Approximate values from a learned model for possibly hypothetical materials (not calculations):

Calculations on an a-Zr0.6Y0.4O1.8/GaSb stack with ML-r²SCAN with hybrid band edges (remark: a learned potential made the glass; this method failed a lab check) yield an electron barrier of 1.97 eV.